- RaSrLuNbO6 (P21): ML-hybrid DFT (HSE06) predicted band gap 4.6 eV
- LiMg7Ti8O24 (R3): ML-hybrid DFT (HSE06) predicted band gap 0.0 eV
- Cs7In3Ge4Cl22 (Cm, No. 8): ML-hybrid DFT (HSE06) predicted band gap 2.2 eV
- NaMo3I8Cl7 (R-3, No. 148): ML-hybrid DFT (HSE06) predicted band gap 0.3 eV